Ac2 La1 N18 P9(10-10) [P3], from the bulk band edges by ML-r2SCAN meta-GGA → ionization potential 5.5 eV
Ba3 Hf1 O8 Sc2(110) [P4/mmm], from the bulk band edges by ML-r2SCAN meta-GGA → ionization potential 5.4 eV
Ho1 Na1 Se2(0001) [R-3m], from the bulk band edges by ML-HSE06 hybrid DFT (remark: 4f levels left out) → ionization potential 3.5 eV
B5 Ba2 Li1 O10(001) [P21/m], from the bulk band edges by ML-r2SCAN meta-GGA → ionization potential 5.9 eV
C14H16O4S(011) [P-1], from the bulk band edges by ML-HSE06 hybrid DFT → ionization potential 6.1 eV
Sr2Si3O8 [C2/m], (110) surface, from the bulk band edges by ML-HSE06 hybrid DFT → ionization potential 6.6 eV
NbFeSb [F-43m], (110) surface, from the bulk band edges by ML-HSE06 hybrid DFT → ionization potential 4.4 eV
Ba3Ca4O7 [Immm], (001) surface, from the bulk band edges by ML-HSE06 hybrid DFT → ionization potential 3.7 eV
Ag1 Br3 Pb1(100) [Pnma], from the bulk band edges by ML-HSE06 hybrid DFT → ionization potential 6.9 eV
Cu1 In1 S4 Si1(021) [Cmcm], from the bulk band edges by ML-r2SCAN+rVV10 → ionization potential 5.7 eV
Mg1 O5 Si2(010) [P-1], from the bulk band edges by ML-HSE06 hybrid DFT → ionization potential 8.5 eV
BaSc4Nb2O12 [I4/m], (100) surface, from the bulk band edges by ML-r2SCAN meta-GGA → ionization potential 6.4 eV
La1 O3 Y1(001) [Pnma], from the bulk band edges by ML-r2SCAN meta-GGA → ionization potential 5.4 eV
Nb1 Se3 Tl1(012) [P212121], from the bulk band edges by ML-HSE06 hybrid DFT → ionization potential 5.6 eV
BaRa3Te2Se2 [P-4m2], (111) surface, from the bulk band edges by ML-HSE06 hybrid DFT → ionization potential 4.7 eV
Ba3 S6 Th1(103) [I4/mmm], from the bulk band edges by ML-HSE06 hybrid DFT → ionization potential 4.9 eV
Ba4 Bi1 O1 Sb1(100) [I4mm], from the bulk band edges by ML-r2SCAN meta-GGA → ionization potential 3.0 eV
Ba2 Be1 O6 Te1(100) [Fm-3m], from the bulk band edges by ML-r2SCAN meta-GGA → ionization potential 4.1 eV
As3 Cd2 Ge2 P1(30-1) [C2], from the bulk band edges by ML-r2SCAN meta-GGA → ionization potential 5.0 eV
Ca1 F6 Ti1(100) [Fm-3m], from the bulk band edges by ML-HSE06 hybrid DFT → ionization potential 11.2 eV
Ca1 Mo1 N3(20-1) [C2/m], from the bulk band edges by ML-HSE06 hybrid DFT → ionization potential 4.6 eV
Br2 Ni1(0001) [R-3m], from the bulk band edges by ML-HSE06 hybrid DFT → ionization potential 7.4 eV
Bi1 O6 Sc1 W1(0001) [P-31c], from the bulk band edges by ML-r2SCAN meta-GGA → ionization potential 4.9 eV
Rb3Li2FeCoO5 [Immm], (011) surface, from the bulk band edges by ML-HSE06 hybrid DFT → ionization potential 3.1 eV
Ca1 O7 V5(010) [P21/m], from the bulk band edges by ML-HSE06 hybrid DFT → ionization potential 3.7 eV
Fe2 O9 Rh1 Sr3(20-23) [P-3m1], from the bulk band edges by ML-HSE06 hybrid DFT → ionization potential 6.1 eV
Ni3 O10 Sr4(001) [Cmce], from the bulk band edges by ML-r2SCAN meta-GGA → ionization potential 5.9 eV
C5H3NO5(110) [C2/c], from the bulk band edges by ML-r2SCAN+rVV10 → ionization potential 6.9 eV
Ag3 Ge1 P7(010) [P21/m], from the bulk band edges by ML-r2SCAN meta-GGA → ionization potential 4.7 eV
Cs2Co3S4 [Ibam], (021) surface, from the bulk band edges by ML-HSE06 hybrid DFT → ionization potential 5.1 eV
Al1 In3 O6(11-20) [R-3], from the bulk band edges by ML-r2SCAN meta-GGA → ionization potential 6.3 eV
Fe1 O8 Ra2 Y3(0001) [R-3], from the bulk band edges by ML-HSE06 hybrid DFT → ionization potential 3.4 eV